Surrogate-model predictions

1. cubic YB6(111)/rhombohedral CaPdF6(01-12) junction: estimated r²SCAN+rVV10 (remark: this method failed a lab check: work of separation) interface separation energy 3.11 J/m2
2. orthorhombic Nb2B3(010)/tetragonal Pr2O2Te(101) junction: estimated r²SCAN+rVV10 (remark: this method failed a lab check: work of separation) interface separation energy 1.55 J/m2
3. Pmmn Ag3Sn(021) on I41/amd Sn(100): estimated r²SCAN+rVV10 interface separation energy 1.17 J/m2
4. Pnma Ir3Si4(100) on Pm-3m YPd3(100): estimated r²SCAN+rVV10 interface separation energy 4.03 J/m2
5. delafossite PtCoO2(0001)/cubic TiRu(111) junction: estimated r²SCAN+rVV10 interface separation energy 6.2 J/m2
6. orthorhombic CsPbBr3(010)/orthorhombic Sr3Sn2O7(100) junction: estimated r²SCAN+rVV10 interface separation energy 0.83 J/m2
7. rhombohedral Ni3Se2(11-20)/hexagonal WN(10-12) junction: estimated r²SCAN+rVV10 interface separation energy 4.08 J/m2
8. P6/mmm YSi2(10-11) on Pnma Bi2S3(100): estimated r²SCAN+rVV10 (remark: this method failed a lab check: work of separation) interface separation energy 0.62 J/m2
9. tetragonal CsAuCl3(112)/rhombohedral RbDyO2(10-14) junction: estimated r²SCAN+rVV10 interface separation energy 0.41 J/m2
10. I4/m Zr5Te4(110) on Pnma Ir3Si4(100): estimated r²SCAN+rVV10 interface separation energy 1.56 J/m2
11. tetragonal Ba2SnO4(001)/half-Heusler VFeSb(100) junction: estimated r²SCAN+rVV10 interface separation energy 1.49 J/m2
12. Os(0001) on VSi-terminated A15-structured V3Si(001): estimated r²SCAN+rVV10 (remark: this method has passed no lab check, and failed one on pairs that react) work of interfacial separation per unit area 5.91 J/m2
13. CsCl-type SmRh(100)/cubic LaPd3(110) junction: estimated r²SCAN+rVV10 interface separation energy 3.51 J/m2
14. Sn(100) on HfSiO4(100) (zircon structure): estimated r²SCAN+rVV10 (remark: this method failed a lab check: a work of adhesion's change between two substrates) work of interfacial separation per unit area 0.53 J/m2
15. cubic InP(110)/orthorhombic Ba2ZnAs2(010) junction: estimated r²SCAN+rVV10 interface separation energy 0.61 J/m2
16. tetragonal Zr3Te(100)/tetragonal SrNb4O6(001) junction: estimated r²SCAN+rVV10 interface separation energy 2.17 J/m2
17. orthorhombic Cu2GeTe3(010)/brownmillerite Ba2In2O5(100) junction: estimated r²SCAN+rVV10 (remark: this method failed a lab check: work of separation) interface separation energy 1.75 J/m2
18. antifluorite Ir2P(100)/cubic NaCl(100) junction: estimated r²SCAN+rVV10 (remark: this method failed a lab check: work of separation) interface separation energy 0.7 J/m2
19. hexagonal Ru(10-10)/tetragonal MgF2(100) junction: estimated r²SCAN+rVV10 (remark: this method failed a lab check: work of separation) interface separation energy 0.52 J/m2
20. tetragonal PdHg(111)/tetragonal Ti2N(110) junction: estimated r²SCAN+rVV10 interface separation energy 4.07 J/m2
21. cubic ScNiSb(110)/orthorhombic perovskite NaMgF3(001) junction: estimated r²SCAN+rVV10 interface separation energy 0.73 J/m2
22. Al(111) on Sr-terminated orthorhombic perovskite-structured SrZrO3(010): estimated r²SCAN+rVV10 (remark: this method failed a lab check: a work of adhesion's change between two substrates) work of interfacial separation per unit area 1.11 J/m2
23. cubic YB6(111)/trigonal HfTe2(0001) junction: estimated r²SCAN+rVV10 interface separation energy 0.49 J/m2
24. Fm-3m CoSi2(111) on Cc Cu2SiSe3(010): estimated r²SCAN+rVV10 (remark: this method failed a lab check: work of separation) interface separation energy 1.23 J/m2